# A fitted model's guesses for materials that may not exist

[ML-r2SCAN with HSE06 band edges] Si(111) with a Sc5Si3 overlayer, with C segregation (remark: this method failed a lab check): barrier height Φ_Bn = 0.25 eV
[ML-r2SCAN] amorphous Ta43Nb43Zr14 oxide (remark: a learned potential made the glass): static relative permittivity = 20.7
[ML-r2SCAN+rVV10] amorphous La61Zn21Nb18 oxide (remark: a learned potential made the glass): mass density (ρ) = 5.98 g/cm3
[ML-r2SCAN] Ti4Mo3Co (R-3m), (01-12) facet: work function Φ = 3.73 eV
[ML-r2SCAN+rVV10] Zn(0001) on YVO4(110) (zircon structure) (remark: this method failed a lab check): work of separation W_sep = 0.45 J/m2
[ML-r2SCAN+rVV10] Li3GaO3 (Cmc2_1): formation energy per atom = -2.16 eV atom⁻¹
[ML-r2SCAN] Rb2La2Ti3O10 (I4/mmm), (105) surface: ionization potential (IP) = 5.01 eV
[ML-r2SCAN] Ag2HfTaIr4 (R-3m), (11-20) facet: surface energy σ = 2.01 J/m2